Output of a DFT surrogate (not simulated directly)

Fm-3m NiSi2(110) on C2/c CaAl4O7(11-1) by ML-r²SCAN+rVV10 -> interface dipole barrier 0.83 eV
C4 Ta7 Ti1 (space group I4₁/amd, #141) by ML-r2SCAN meta-GGA -> rms electron group velocity at E_F 3.87 ×10⁵ m/s
Bi1 F8 K1 Sr2 (space group I4/mmm, #139) by ML-r²SCAN shifted to the HSE06 gap -> n(589 nm) 1.58
Ba2 Cl2 Ge3 Pd1 Y1 (space group R3m, #160) by ML-r2SCAN meta-GGA (remark: probably metallic, and in good metals electrons carry most of the heat) -> amorphous limit of the lattice thermal conductivity 0.519 W m⁻¹ K⁻¹
calcium selenide (100) [Fm3̄m]/copper indium oxide (011̄2) [R3̄m] junction by ML-r²SCAN+rVV10 -> interface dipole barrier -0.53 eV
Ba3 Cr2 O8 Y1 (space group P1, #1) by ML-r²SCAN+U and HSE06 -> magnitude of the hydrostatic piezoelectric coefficient d_h 3.73 pC/N
(B₀.₇₆Bi₀.₂₄)₂O₃ glass by ML-r²SCAN with HSE06's shift (remark: a learned potential made the glass; this method failed a lab check) -> n at 633 nm 1.806
C2 Ga1 S1 Sc4 (space group P6̄m2, #187) by ML-r2SCAN meta-GGA -> stiffness matrix element C12 66 GPa
In₀.₄₃₇₅Ga₀.₅₆₂₅As₀.₆₂₅P₀.₃₇₅/GaAsP (P fraction 0.0625) heterostructure on a (110) GaAs substrate by ML-HSE06 with spin–orbit coupling -> estimated bandgap of In₀.₄₃₇₅Ga₀.₅₆₂₅As₀.₆₂₅P₀.₃₇₅ 1.23 eV
aluminum phosphide/GaAsSb (Sb fraction 0.8125) heterostructure on a (001) In₀.₁₂₅Ga₀.₈₇₅P substrate by ML-HSE06 with spin–orbit coupling -> estimated bandgap of AlP 2.19 eV
Mn1 Na4 S8 Sc3 (space group R3̄m, #166) by ML-r2SCAN meta-GGA -> spin polarization P at the Fermi energy 100 %
LaPdTe (space group P-3m1) by ML-r²SCAN+rVV10 -> reflectivity at the dip wavelength 34.3 %
Ce5 Ni3 (space group P4/ncc, #130) by ML-r2SCAN meta-GGA -> interband ε_2 at 5 eV 6.86
F6 K2 Ta1 (space group P6̄2m, #189) by ML-r²SCAN+U -> T_D 266 K
AgAuS3 (space group P21/c) by ML-r2SCAN meta-GGA -> average LO phonon energy 12.3 meV
Cu1 Sc1 Se3 Sr1 (space group P2₁/m, #11), magnesium on the copper site by ML-HSE06 hybrid DFT (remark: further charges may be stable) -> donor level (+1/0) below E_c 0.04 eV